None of the values below was calculated or measured; each is a machine-learned estimate of what the named method would yield. Some random noise has been added.

For reference, the ML-estimated HSE binding energy (positive if they attract) (between neutral defects) for a complex of Pd in an interstitial position and Ba at the Ga position (Pdᵢ–Ba_{Ga}) in gallium antimonide is 1.74 eV.
Modelling the Hf-on-Mo substitution and an extra vanadium atom on the monolayer on neighbouring sites in monolayer MoSe$_{2}$ with ML-estimated HSE, one finds that the pairing energy (isolated neutral defects minus neutral pair, positive if bound) is 1.50 eV.
Density functional theory with ML-estimated HSE puts the association energy (neutral pair from neutral constituents, positive if bound) for the Br_C–Clᵢ pair in 4H-carborundum at about 1.86 eV.
Note on the Ag-Li pair (Ag_{i}–Li_{i}) in quartz (SiO2) (P3221, #154): binding energy (positive if they attract) (between neutral defects) with ML-estimated HSE is 0.8 eV.
For a nearest-neighbor $\mathrm{Li_{Ga}}$–$\mathrm{Ti_{Ga}}$ pair in GaN, the binding energy (positive if they attract) (between neutral defects) at the ML-estimated HSE level of theory is 3.0 eV.
ML-estimated HSE puts the pairing energy (neutral pair from neutral constituents, energy released on pairing) for S on O's site next to interstitial Al in HfO2 (Pca21) at 0.01 eV.
We report the ML-estimated HSE complex binding energy (energy cost of separating the pair) for neutral pair from neutral constituents for an Au–Li defect pair (Auᵢ–Liᵢ) in theta-Al₂O₃ as about 2.94 eV.
Turning to Ga on the Zn site complexed with a Pd interstitial in ZnTe, the ML-estimated HSE binding energy (neutral defects, energy cost of separating the pair) amounts to about 0.52 eV.
